BaZrSi2O7 (P21/c); ML-r2SCAN meta-GGA (remark: without LO-TO splitting); maximum zone-center phonon frequency (no LO-TO splitting) 1095 cm⁻¹